{"compound": "hexagonal Zr3PtAu2Al3", "space_group": "P-62m", "method": "ML-DFT (r2SCAN)", "elastic stiffness constant C33 [GPa]": 230}
{"compound": "tetragonal Pr4Rh3Ir", "space_group": "P4/mmm", "method": "ML-DFT (r2SCAN)", "elastic stiffness constant C33 [GPa]": 131}